ML-r2SCAN+rVV10 predicts that PtO(NO3)2 (space group I-4) has a CBM effective mass of 3.5 m₀.
ML-DFT (r2SCAN) gives the ZrZnSi(210) surface (space group Pnma) a surface energy γ of 1.44 J/m^2.
ML-DFT (r2SCAN) predicts that K2Y4Zr13N20 (space group P-3m1) has an E_form of -1.80 eV atom⁻¹.
ML-DFT (r2SCAN) predicts that Li2ZnCd6As6O23 (space group Cmc2_1) has an optical dielectric constant of 3.36.
ML-hybrid DFT (HSE06) predicts that NaScBr4 (space group P2_1/c) has an estimated E_gap of 4.23 eV.
ML-DFT (r2SCAN) gives amorphous Sr37Ge35Hf28 oxide (remark: a learned potential made the glass) a static dielectric constant of 12.3.
ML-DFT (r2SCAN) gives crystalline TiIrC2 on amorphous HfSiO4 (remark: a learned potential made the glass) an unrelaxed interfacial separation energy per unit area of 1.08 J/m^2.
ML-hybrid DFT (HSE06) predicts that Mg on Al's site in InAl3O6 (space group P21/c) (remark: further charges may be stable) has a transition level ε(0/-) measured from the VBM of 0.92 eV.
ML-DFT (r2SCAN) gives VAu2Zn (space group P4/mmm) an estimated E_gap of 0.00 eV.
ML-r2SCAN+rVV10 gives amorphous Se52Sb37Ge11 (remark: a learned potential made the glass) a ΔE_form of -0.13 eV atom⁻¹.
ML-DFT (r2SCAN) predicts that WPd5Au4 (space group P4/mmm) has a bulk modulus of 183 GPa.
ML-DFT (r2SCAN) predicts that the (103) surface of Sr3PbHfO7 (space group I4mm) has a surface energy γ of 1.09 J/m^2.
ML-DFT (r2SCAN) predicts that crystalline NbTa/a-HfO2 (remark: a learned potential made the glass; this method failed a lab check) has an effective work function (EWF) of 3.76 eV.
ML-DFT (r2SCAN) predicts that LaZn2Ga3Co4Pd2 (space group P-3c1) has an estimated E_gap of 0.00 eV.
ML-r2SCAN+rVV10 with HSE06 band edges gives a P6/mmm HfB2(0001)/P-3m1 SrMg2N2(10-11) stack (remark: this method failed a lab check) an electron barrier height of 2.08 eV.
ML-r2SCAN+rVV10 gives amorphous Ti70Mg30 oxide (remark: a learned potential made the glass) a ΔE_form of -3.24 eV atom⁻¹.